Surrogate-model predictions

surrogate r2SCAN predicts that Re(Au) diffusing via V(Au) in Au (fcc) has a diffusion barrier of 1.31 eV.
ML-predicted HSE06 gives the nearest-neighbour pair of one Hf atom in place of a host Si atom and B substituting for Si in orthorhombic Si2N2O an association energy for B_Si(0) + Hf_Si(0) → B_Si–Hf_Si(0) of 0.53 eV.
estimated HSE06 predicts that substitutional Se on the O sublattice beside Al substituting for Hf in HfZrO4 [Pc] (an ordered alloy) (remark: shallow levels aren't counted) has a ε(+3/+1) above the valence band maximum of 1.71 eV.
estimated HSE06 predicts that In replacing a Zr atom beside substitutional Ge on the Zr sublattice in m-ZrO2 (remark: shallow levels aren't counted) has a -1/-3 level relative to the VBM of 3.89 eV.
surrogate HSE06 gives a complex of La at a site normally held by Hf and a single Hf vacancy at nearest-neighbour separation in monoclinic HfO2 an association energy for La_Hf(-1) + v_Hf(-4) → La_Hf–v_Hf(-5) of -0.21 eV.
ML-HSE06 gives a vacancy on the Si site beside a Te_C substitution in 4H-SiC (remark: shallow levels aren't counted) a thermodynamic 0/-1 level above the valence band of 2.06 eV.
ML-HSE06 gives a complex of a P vacancy and a Na_i interstitial in zinc-blende GaP a binding energy of the complex formed via v_P(-1) + Na_i(+1) → v_P–Na_i(0) of 0.88 eV.
surrogate r2SCAN gives W migration by the interstitial mechanism in SnO2 [P42/mnm] (rutile, charge +4) a migration energy of 1.54 eV.
ML-estimated HSE06 predicts that the Ge_In-S_O complex in bixbyite In2O3 [Ia-3] (remark: shallow levels aren't counted) has a +3/+1 level relative to the VBM of 1.32 eV.
ML-estimated HSE06 predicts that the nearest-neighbour configuration of Hf on the Si sublattice and the V_N defect in β-Si3N4 (remark: shallow levels aren't counted) has a thermodynamic 0/-1 level above the valence band of 2.75 eV.
estimated r2SCAN gives vacancy-mediated C diffusion in BeO [P63mc] (wurtzite, on O's site, paired with a vacancy of O, charge -2) a hopping barrier for long-range diffusion of 5.17 eV.
estimated HSE06 predicts that the first-neighbour pair formed by substitutional As on the Ga site and a single Ba atom replacing Zn in crystalline InGaZnO4, with Ga and Zn ordered in rows has an energy released by the reaction As_Ga(0) + Ba_Zn(0) → As_Ga–Ba_Zn(0) of 0.2 eV.
ML-HSE06 predicts that substitutional C on the Al sublattice next to interstitial Na in sapphire (Al2O3) has a binding energy of the pair in charge state +2 of 0.46 eV.
ML-HSE06 gives the 1NN complex of Cr at an interstitial site with the Si-on-Ce substitution in fluorite CeO2 a binding energy of the complex formed via Si_Ce(0) + Cr_i(+1) → Si_Ce–Cr_i(+1) of 1.17 eV.
ML-predicted HSE06 gives Sb on Si's site next to interstitial F in SiGe, ordered as zinc blende (the real alloy is random) an equilibrium binding energy at the conduction band's bottom of 0.41 eV.
ML-estimated HSE06 predicts that B migration by the interstitial mechanism in CdTe [F-43m] (zinc-blende, charge 0) has a migration barrier of 0.88 eV.